ML estimates for known or invented materials:

Calculations on the HfOs/Si(111) contact, with Li segregation with ML-r2SCAN with HSE06 band edges (remark: this method failed a lab check) yield an electron barrier of 0.4 eV.
Calculations on the Os/AlN(000-1) contact with ML-r2SCAN with HSE06 band edges (remark: this method failed a lab check) yield an electron barrier of 3.0 eV.
With ML-r2SCAN with HSE06 band edges, we obtain for the AuGa2/diamond(110) contact (remark: this method failed a lab check) an electron barrier of 4.2 eV.
Calculations on the YZn3/AlN(0001) contact with ML-r2SCAN with HSE06 band edges (remark: this method failed a lab check) yield an electron barrier of 2.5 eV.
Calculations on VSi2 on AlGaN2(0001) with ML-r2SCAN with HSE06 band edges (remark: this method failed a lab check) yield an electron barrier of 1.6 eV.
With ML-r2SCAN with HSE06 band edges, we obtain for VSb2 on ZnTe(001) (remark: this method failed a lab check) an electron barrier of 1.4 eV.
Calculations on ScIr2 on c-BN(001) with ML-r2SCAN with HSE06 band edges (remark: this method failed a lab check) yield an electron barrier of 3.8 eV.
With ML-r2SCAN with HSE06 band edges, we obtain for the Hf4CuSi4/AlGaN2(10-10) contact (remark: this method failed a lab check) an electron barrier of 1.4 eV.
Calculations on BaGe6 on diamond(110) with ML-r2SCAN with HSE06 band edges (remark: this method failed a lab check) yield an electron barrier of 4.2 eV.
Calculations on the Ca5Ge3/InP(001) contact with ML-r2SCAN with HSE06 band edges (remark: this method failed a lab check) yield an electron barrier of 0.2 eV.
Calculations on Zr3Si2 on AlGaN2(0001) with ML-r2SCAN with HSE06 band edges (remark: this method failed a lab check) yield an electron barrier of 0.8 eV.
Calculations on the CoSn2/6H-SiC(0001) contact with ML-r2SCAN with HSE06 band edges (remark: this method failed a lab check) yield an electron barrier of 1.1 eV.